| formula | space group | theory | product of resistivity and electron mean free path along the least favourable axis [×10⁻¹⁶ Ω m²] |
|---|---|---|---|
| Ga3ZnHf2 | No. 164 | ML-r²SCAN | 22.3 |
| Hf3Mo | No. 123 | ML-r²SCAN | 11.4 |
| Rh2PdGa3 | No. 65 | ML-r²SCAN | 15.0 |
| CePd4Pt | No. 12 | ML-r²SCAN | 26.6 |
| Ni3InSe2 | No. 139 | ML-r²SCAN | 36.0 |
| Ca5LaAl2In3 | No. 8 | ML-r²SCAN | 72 |
| BaV2Sb2 | P-1 | ML-r²SCAN | 138 |
| LaAs2Pd3 | No. 12 | ML-r²SCAN | 35.8 |
| CoRuGa2 | P4/mmm | ML-r²SCAN | 17.5 |
| CuNi5Pd6Pb | No. 164 | ML-r²SCAN | 19.2 |
| TaPd14Au | No. 123 | ML-r²SCAN | 12.3 |
| Cu7Mo3Pd2O17 | P21/m | ML-r²SCAN | 462 |
| Ba4Sc4SiGe3Rh4 | P-4 | ML-r²SCAN | 81 |
| Ti6C5O | P4/mmm | ML-r²SCAN | 16.6 |
| CaAg3 | P63/mmc | ML-r²SCAN | 15.5 |
| Cu3Se4 | No. 12 | ML-r²SCAN+rVV10 | 29.6 |
| Sr8Yb2ZrBi4Rh | No. 6 | ML-r²SCAN+rVV10 | 383 |
| ScNiAu2 | I4/mmm | ML-r²SCAN | 16.1 |
| CrGaO4 | No. 65 | ML-r²SCAN+U | 131 |
| TmRh3Ge | No. 129 | ML-r²SCAN | 29.5 |
| SrNiIrAs2 | No. 119 | ML-r²SCAN | 18.8 |
| Sr2Au3Al | No. 25 | ML-r²SCAN | 19.5 |
| Sc4AuSnN2 | No. 187 | ML-r²SCAN | 80 |
| TaNiIn | Amm2 | ML-r²SCAN | 32.0 |